These calculated values have been blurred a little, so none is exact

A F atom at an interstitial site beside Sr in place of one Hf atom in monoclinic HfO2 was studied in approximate HSE06 (remark: Sr_Hf–F_i(-1) can rearrange into a lower defect; the host may rearrange around Sr_Hf–F_i(-1); Sr_Hf–F_i can rearrange into a lower defect), where its charge transition level (-1/-3) below the conduction band minimum equals 3.73 eV.
Within approximate HSE06, Mg on the B site in bulk hexagonal BN is found to have a thermodynamic charge transition level (+1/0) from the valence band of 0.47 eV.